Surrogate-model predictions

formula, symmetry, system, theory, migration barrier [eV]
SiC, P63mc, "Ta migration by the interstitial mechanism, 4H, charge +1", ML-estimated HSE06 hybrid DFT, 2.35
corundum Al2O3, -, "diffusion of O-site Br via O vacancies, q=+3", ML-predicted HSE06 hybrid DFT, 2.42